Estimates from a network trained on simulations for real and hypothetical materials:

TaTi3Nb3V56W (P-43m) by ML-DFT (r2SCAN) -> second-order elastic constant C11 243 GPa
CoSn3 (I4/mmm) by ML-DFT (r2SCAN) -> second-order elastic constant C11 133 GPa
Sc2SbSe (P4/mmm) by ML-DFT (r2SCAN) -> second-order elastic constant C11 142 GPa
AgH32C19NClO10 (P-1) by ML-r2SCAN+rVV10 -> second-order elastic constant C11 22 GPa
SrAgAl6 (P4/mmm) by ML-DFT (r2SCAN) -> second-order elastic constant C11 117 GPa
thortveitite-type Lu2Si2O7 by ML-DFT (r2SCAN) -> second-order elastic constant C11 281 GPa
Ti6ZnMo5 (Cmmm) by ML-DFT (r2SCAN) -> second-order elastic constant C11 239 GPa
MgAsPtZn (F-43m) by ML-DFT (r2SCAN) -> second-order elastic constant C11 129 GPa